Surrogate-model predictions

Na(110) on top of hexagonal NbN(10-12) by surrogate r2SCAN+rVV10 → ideal work of separation (W_sep) 1.7 J/m2
YN(100) on top of BaH2(011) by surrogate r2SCAN+rVV10 → ideal work of separation (W_sep) 0.7 J/m2
CuZn(110)/rock salt-type NaCl(110) interface by surrogate r2SCAN+rVV10 (remark: this method failed a lab check: a work of adhesion's change between two substrates) → separation work 0.4 J/m2
Cu(110) on top of KSmS2(10-14) by surrogate r2SCAN+rVV10 (remark: this method failed a lab check: work of separation) → ideal work of separation (W_sep) 1.1 J/m2
LaSb(100) on top of YPt2(111) by surrogate r2SCAN+rVV10 → ideal work of separation (W_sep) 2 J/m2
TiRu(111) on top of KDyS2(10-11) by surrogate r2SCAN+rVV10 (remark: this method failed a lab check: work of separation) → ideal work of separation (W_sep) 1.6 J/m2
Tc(10-10) on top of PtGe2(110) by surrogate r2SCAN+rVV10 → ideal work of separation (W_sep) 3.1 J/m2
Fd-3m ZnRh2O4(100) on I-42d MgSiAs2(001) by surrogate r2SCAN+rVV10 → ideal work of separation (W_sep) 3.6 J/m2
NbPd3(001) on top of BeTe(100) by surrogate r2SCAN+rVV10 (remark: this method failed a lab check: work of separation) → ideal work of separation (W_sep) 2.7 J/m2
Ru(0001)/spinel-type MgAl2O4(001) interface by surrogate r2SCAN+rVV10 (remark: this method failed a lab check: a work of adhesion's change between two substrates) → separation work 1 J/m2
R-3m RbTbSe2(0001) on P-3m1 SrMg2N2(0001) by surrogate r2SCAN+rVV10 → ideal work of separation (W_sep) 0.3 J/m2
F-43m BN(110) on Fm-3m NaI(100) by surrogate r2SCAN+rVV10 → ideal work of separation (W_sep) 0.3 J/m2
P4/mbm YB4(001) on Pm-3n Mo3Ga(110) by surrogate r2SCAN+rVV10 → ideal work of separation (W_sep) 4.7 J/m2
I4/mmm Sr4P2O(001) on C2/c LuNbO4(110) by surrogate r2SCAN+rVV10 → ideal work of separation (W_sep) 1.5 J/m2
Cu(111) on top of cubic BN(110) by surrogate r2SCAN+rVV10 (remark: this method failed a lab check: work of separation) → ideal work of separation (W_sep) 1.2 J/m2
PtGe2(101) on top of Ta(110) by surrogate r2SCAN+rVV10 → ideal work of separation (W_sep) 3.8 J/m2
Cmcm NiB(010) on Fm-3m NbN(100) by surrogate r2SCAN+rVV10 → ideal work of separation (W_sep) 2.1 J/m2
W5Si3(110) on top of ZnTe(110) by surrogate r2SCAN+rVV10 (remark: this method failed a lab check: work of separation) → ideal work of separation (W_sep) 1.7 J/m2
Nb3Se4(11-20) on top of TiSi2(001) (Cmcm) by surrogate r2SCAN+rVV10 → ideal work of separation (W_sep) 1 J/m2
I4/mmm TiH2(112) on Ibam SiSe2(010) by surrogate r2SCAN+rVV10 (remark: this method failed a lab check: work of separation) → ideal work of separation (W_sep) 0.5 J/m2
P63/mmc Ti(10-11) on I4/mmm TiGa3(112) by surrogate r2SCAN+rVV10 → ideal work of separation (W_sep) 3.7 J/m2
W2B(211) on top of Th(100) by surrogate r2SCAN+rVV10 → ideal work of separation (W_sep) 3.7 J/m2
VTc(110) on top of BiO2(111) by surrogate r2SCAN+rVV10 (remark: this method failed a lab check: work of separation) → ideal work of separation (W_sep) 6.3 J/m2
Sn(101) on top of SrUO4(01-12) by surrogate r2SCAN+rVV10 (remark: this method failed a lab check: work of separation) → ideal work of separation (W_sep) 0.9 J/m2
cubic NbN(100) on top of BaH2(011) by surrogate r2SCAN+rVV10 (remark: this method failed a lab check: work of separation) → ideal work of separation (W_sep) 1.3 J/m2
K3Sb(0001) on top of Cu2O(111) by surrogate r2SCAN+rVV10 → ideal work of separation (W_sep) 1.2 J/m2
Ti4O5(100) on top of TaRu(110) by surrogate r2SCAN+rVV10 → ideal work of separation (W_sep) 3.8 J/m2
Nd(0001) on top of RuAl(110) by surrogate r2SCAN+rVV10 → ideal work of separation (W_sep) 3.4 J/m2
Pnma SrY2O4(100) on R-3m NaHoS2(0001) by surrogate r2SCAN+rVV10 → ideal work of separation (W_sep) 0.9 J/m2
Nb3B4(001) on top of Ag2SiO3(010) by surrogate r2SCAN+rVV10 (remark: this method failed a lab check: work of separation) → ideal work of separation (W_sep) 2.7 J/m2
Pnma Pt2Ge3(100) on C2/m ZnV2O6(001) by surrogate r2SCAN+rVV10 (remark: this method failed a lab check: work of separation) → ideal work of separation (W_sep) 0.7 J/m2
P213 CoSi(111) on Fm-3m TbTe(100) by surrogate r2SCAN+rVV10 → ideal work of separation (W_sep) 2.1 J/m2